{"compound": "molybdenum iron silicide Mo2FeSi2", "space_group": "Amm2", "system": "neutral Si vacancy, Si-rich", "method": "ML-r²SCAN", "E_form [eV]": 1.84}